Machine-learning estimates for known or invented materials (not first-principles results):

ML-r2SCAN meta-GGA gives Sc2Ir4GaSi3 [Pm] an imaginary part of the interband dielectric function at 0.5 eV of 45.0.
ML-r2SCAN meta-GGA gives MgNi$_{2}$S [Pnma, no. 62] an imaginary part of the interband dielectric function at 0.5 eV of 40.3.